Si4H6FeO6 (P21) was studied in ML-HSE06, where its estimated band gap equals 4.24 eV.
Within an ML model of the study of a defect (r2SCAN+rVV10, against HSE06's band edges), interstitial Fe in Sr3PdAs2 (Pnma) (remark: further charges may be stable) is found to have a ΔH<sub>f</sub> of the defect at E<sub>F</sub> = E<sub>VBM</sub> + E<sub>g</sub>/2 in its most favorable growth limit of 2.30 eV.
ordered CuTe<sub>0.75</sub>S<sub>0.25</sub> (Pmn2<sub>1</sub>) was studied in ML-HSE06, where its estimated band gap equals 0.00 eV.
The (113) surface of Y<sub>3</sub>ZrPd<sub>12</sub> intermetallic (P4/mmm) was studied in ML-r2SCAN, where its E<sub>surf</sub> equals 1.70 J m-2.
Within ML-r2SCAN+rVV10 with HSE06 band edges, Ta(110) bonded to CeO<sub>2</sub>(111) is found to have an electron barrier height of 0.65 eV.
Within ML-HSE06, barium molybdenum oxide (BaMo<sub>2</sub>O<sub>6</sub>) (C2/m) is found to have an estimated band gap of 1.98 eV.
Within ML-r2SCAN+rVV10, amorphous Sn67In17Ge8Zn8 oxide (remark: a learned potential made the glass) is found to have a tensile modulus of 119 GPa.
Within ML-r2SCAN+rVV10, amorphous Sb<sub>16</sub>Te<sub>55</sub>Se<sub>29</sub> (remark: a learned potential made the glass) is found to have a tensile modulus of 19.2 GPa.
tantalum silver silicide (Ta<sub>3</sub>AgSi) (C2) was studied in ML-r2SCAN, where its modulus of elasticity in shear equals 91 GPa.
Within ML-r2SCAN+rVV10 with HSE06 band edges, a Tl-for-Pb substitution in lead oxide (PbO) (P4/nmm) (under the most favorable growth conditions for the defect) (remark: further charges may be stable) is found to have a defect formation energy E^f for a mid-gap Fermi level of 0.08 eV.
BeZn<sub>7</sub>Ga<sub>4</sub>Cu<sub>4</sub>Se<sub>16</sub> (P-42m) was studied in ML-r2SCAN, where its electron effective mass m* equals 0.130 m0.
Within ML-rev-vdW-DF2, niobium selenide (Nb<sub>2</sub>Se<sub>3</sub>) (P3m1) is found to have an estimated band gap of 0.00 eV.